Estimates for ideal, clean interfaces

{"compound": "NiSi₂(111)/Sm₂O₂S(0001)", "method": "ML-r2SCAN+rVV10", "remark": "this method failed a lab check: work of separation", "work of separation [J/m²]": 2}
{"compound": "P63/mmc InGaO3(10-10) on P63/mmc MoSe2(0001)", "method": "ML-r2SCAN+rVV10", "work of separation [J/m²]": 0.4}
{"compound": "AgScO₂(112̄0)/ZnSiO₃(110)", "method": "ML-r2SCAN+rVV10", "work of separation [J/m²]": 1.2}
{"compound": "WN(0001)/As(0001)", "method": "ML-r2SCAN+rVV10", "work of separation [J/m²]": 2.1}
{"compound": "PdAs₂(111)/NdGa₂(0001)", "method": "ML-r2SCAN+rVV10", "work of separation [J/m²]": 3.3}
{"compound": "InAs(110)/SnTe(110)", "method": "ML-r2SCAN+rVV10", "work of separation [J/m²]": 0.7}
{"compound": "PdCoO₂(011̄2)/TmTl(100)", "method": "ML-r2SCAN+rVV10", "work of separation [J/m²]": 3.9}
{"compound": "ZnGeN₂(010)/YTaO₄(001)", "method": "ML-r2SCAN+rVV10", "work of separation [J/m²]": 2.4}
{"compound": "F-43m AgI(110) on P63/mmc WSe2(0001)", "method": "ML-r2SCAN+rVV10", "work of separation [J/m²]": 0.2}
{"compound": "BaSnO₃(100)/AgLaOS(001)", "method": "ML-r2SCAN+rVV10", "work of separation [J/m²]": 1.3}
{"compound": "MnPd(110)/Y₃Ge₄(001)", "method": "ML-r2SCAN+rVV10", "work of separation [J/m²]": 2.6}
{"compound": "Ti₄O₅(101)/BaAgP(0001)", "method": "ML-r2SCAN+rVV10", "remark": "this method failed a lab check: work of separation", "work of separation [J/m²]": 0.8}
{"compound": "AgInTe₂(001)/CdO(100)", "method": "ML-r2SCAN+rVV10", "work of separation [J/m²]": 0.4}
{"compound": "Ti₂AlC(0001)/TaNi₃(100)", "method": "ML-r2SCAN+rVV10", "work of separation [J/m²]": 5}
{"compound": "HfSiS(001)/Ag(100)", "method": "ML-r2SCAN+rVV10", "work of separation [J/m²]": 0.9}
{"compound": "Nb₃Pt(110)/La₃TaO₇(100)", "method": "ML-r2SCAN+rVV10", "remark": "this method failed a lab check: work of separation", "work of separation [J/m²]": 2.5}